These calculated values have been blurred a little, so none is exact

Formula	Case	Method	Remark	(0/-2) CTL above the VBM [eV]
baddeleyite-type HfO2	Ca_Hf	approximate DFT-HSE06	the host may rearrange around Ca_Hf(0)	0.87